## C16H17ClO4 (space group P-1), interstitial oxygen
ML-r²SCAN with HSE06 band edges results
remark: further charges may be stable
transition level above valence band (+1/0): 0.43 eV